Approximate values: calculated results with some random noise added.

According to approximate PBE0, the transition level above valence band (+1/0) for a pair made of Hf-site Zr and Hf-site Sc (Zr(Hf)–Sc(Hf)) in orthorhombic HfO₂ (Pca2₁) equals about 0.9 eV.
Here the transition level above valence band (+5/+3) for a pair made of O-site S and Hf-site La (S(O)–La(Hf)) in monoclinic HfO₂ (remark: La_Hf–S_O(+5) may not be converged; the host may rearrange around La_Hf–S_O(+3); the host may rearrange around La_Hf–S_O(+5); a level of La_Hf–S_O may be missing) is given by approximate PBE0 as about 1.80 eV.
Approximate HSE06 hybrid DFT | a pair made of a native N interstitial and Al-site B (Nᵢ–B(Al)) in w-AlN | transition level above valence band (+3/+2) | -0.27 eV
Note on a pair made of Al-site Si and Al-site Hf (Si(Al)–Hf(Al)) in wurtzite AlN: transition level above valence band (0/-1) with approximate PBE0 is about 5.15 eV.
The transition level above valence band (+2/0) that approximate HSE06 hybrid DFT assigns to a pair made of C-site N and C-site F (N(C)–F(C)) in 4H-SiC is 2.26 eV.
Entry for Al-site Y (Y(Al)) in w-AlN: approximate PBE0 transition level above valence band (+1/0) = about 0.62 eV.
Approximate HSE06 hybrid DFT | Ga on Si's site in 4H-SiC (P63mc) | transition level above valence band (0/-1) | about 1.01 eV
With the approximate r2SCAN meta-GGA functional, the transition level above valence band (+1/0) for Y on Zr's site next to a vacancy of O in HfZrO4 (Pc, an ordered alloy) works out to about 3.25 eV.
[approximate r2SCAN meta-GGA] The transition level above valence band (-3/-6) for a pair made of Hf-site Ti and Hf-site Sc (Ti(Hf)–Sc(Hf)) in polar orthorhombic HfO₂ (Pca2₁) (remark: some electrons of Sc_Hf–Ti_Hf(-6) may be the host's own; Sc_Hf–Ti_Hf(-6) may not be converged) is about 5.47 eV.
If you need the transition level above valence band (+2/+1) for a pair made of a native Zn interstitial and O-site N (Znᵢ–N(O)) in zincite (ZnO), approximate HSE06 hybrid DFT gives about -0.1 eV.
With exchange and correlation described by approximate HSE06 hybrid DFT, the transition level above valence band (+1/0) for a pair made of Si-site P and Si-site B (P(Si)–B(Si)) in β-Si₃N₄ is 0.50 eV.
For a pair made of Hf-site La and O-site F (La(Hf)–F(O)) in monoclinic ordered Hf₀.₅Zr₀.₅O₂ (Pc, an ordered alloy), the approximate HSE06 hybrid DFT transition level above valence band (0/-1) is about 4.57 eV.
For a system consisting of a pair made of H in an interstitial position and a missing Si atom (Hᵢ–v(Si)) in tetragonal ZrSiO₄ (I4₁/amd) (remark: the host may rearrange around v_Si–H_i(0)), the approximate PBE0 transition level above valence band (0/-3) is 3.1 eV.
Turning to a pair made of a missing W atom and Se-site N (v(W)–N(Se)) in 2H-WSe₂ (P6₃/mmc) (remark: N_Se–v_W(0) is lower with its parts further apart), the approximate r2SCAN meta-GGA transition level above valence band (0/-1) amounts to about 0.2 eV.
Method: approximate PBE0; property: transition level above valence band (0/-2); structure: a pair made of O-site S and Ga-site Li (S(O)–Li(Ga)) in beta-Ga₂O₃; value: about 3.10 eV.
Checked the approximate HSE06 hybrid DFT transition level above valence band (0/-1) for a pair made of a missing Mo atom and S-site P (v(Mo)–P(S)) in 2H-MoS₂ (P6₃/mmc) (remark: P_S–v_Mo(0) can rearrange into a lower defect; P_S–v_Mo(-1) can rearrange into a lower defect; P_S–v_Mo can rearrange into a lower defect) and got about 0.26 eV.
For a pair made of Al-site Hf and Al-site B (Hf(Al)–B(Al)) in w-AlN, the transition level above valence band (+1/0) at the approximate PBE0 level of theory is 4.82 eV.
